Machine-learning estimates for materials that may not exist:

We ran ML-r2SCAN+U on triclinic Zn7BeFe4P8O32 (P1, No. 1) (T = 300 K) and found that its phonon thermal conductivity κph in grains of size 100 nm is 1.8 W/(m·K).

When triclinic In4Sn3O12 (001) on tetragonal CdGeAs2 (110) is calculated with ML-r2SCAN+rVV10, the minimum atom–atom distance between film and substrate is 1.8 Å.